Estimated by a model fitted to DFT

Si, As substitutional adjacent to vanadium in an interstitial position by surrogate HSE06 => binding energy (positive if they attract) (Fermi level at the conduction band's bottom) 0.49 eV
3C-SiC, interstitial Co (Co_i) diffusion, charge state +2 by ML-HSE06 => migration barrier 2.64 eV
wurtzite BeO (space group P63mc), Mg atom occupying a Be lattice site adjacent to a Mg atom occupying a Be lattice site by ML-predicted HSE06 => binding energy (positive if they attract) (Mg_Be(-2) + Mg_Be(0) → Mg_Be–Mg_Be(-2)) 0.7 eV
α-quartz SiO2 (space group P3221), N on O's site next to interstitial vanadium (V, which isn't a vacancy) by ML-predicted HSE06 => binding energy (positive if they attract) (N_O(0) + vanadium_i(+1) → N_O–vanadium_i(+1)) 3.03 eV
bixbyite Sc2O3, interstitial Sb (Sb_i) diffusion, charge state +3 by estimated HSE06 => migration barrier 1.78 eV
baddeleyite (ZrO2), Lu atom occupying a Zr lattice site adjacent to Li in an interstitial position by ML-HSE06 => binding energy (positive if they attract) (Lu_Zr(-1) + Li_i(0) → Lu_Zr–Li_i(-1)) 0.16 eV
zircon-type HfSiO4, K atom occupying a Hf lattice site adjacent to H in an interstitial position by ML-estimated HSE06 => binding energy (positive if they attract) (K_Hf(-2) + H_i(+1) → K_Hf–H_i(-1)) 1.57 eV
2H-MoS2, Ca atom occupying a Mo lattice site adjacent to a Ta atom occupying a Mo lattice site by ML-estimated HSE06 => binding energy (positive if they attract) (Ca_Mo(0) + Ta_Mo(-1) + h⁺ → Ca_Mo–Ta_Mo(0)) 0.46 eV
beta-Ga2O3, Zr atom occupying a Ga lattice site adjacent to Cu in an interstitial position by ML-predicted HSE06 => binding energy (positive if they attract) (Fermi level at the host's own trapped hole's level) -0.74 eV
β-Si3N4 (space group P63/m), Be on Si's site next to interstitial N by estimated HSE06 (remark: shallow levels aren't counted) => transition level above valence band (-2/-3) 4.16 eV
Ge, interstitial Au (Au_i) diffusion, charge state +1 by ML-r²SCAN => migration barrier 0.19 eV
AlN, As atom occupying an Al lattice site adjacent to an Al vacancy defect by estimated HSE06 => binding energy (positive if they attract) (As_Al(+2) + v_Al(-3) → As_Al–v_Al(-1)) 3.54 eV
anatase TiO2 (space group I41/amd), Si atom occupying a Ti lattice site adjacent to a Si atom occupying a Ti lattice site by ML-estimated HSE06 (remark: shallow levels aren't counted) => transition level above valence band (+2/+1) 0.73 eV
InGaZnO4 (space group P2/m), Cd atom occupying a Ga lattice site adjacent to a Sn atom occupying an In lattice site, compositionally ordered alloy by ML-predicted HSE06 => binding energy (positive if they attract) (Cd_Ga(0) + Sn_In(+1) → Cd_Ga–Sn_In(+1)) 0.06 eV
α-Al2O3 (space group R-3c), Y on Al's site next to interstitial F by ML-estimated HSE06 => binding energy (positive if they attract) (between neutral defects) 0.72 eV
Cu2O (space group Pn-3m), Si migration by the interstitial mechanism, cuprite, charge -2 by ML-estimated r²SCAN => migration barrier 0.61 eV